Neural-network predictions (not calculations)

[ML-r²SCAN+U] ZrTiO3 (P212121): tensile modulus = 224 GPa
[ML-r²SCAN+rVV10] cubic Ra4P (No. 221): reflectance dip wavelength = 557 nm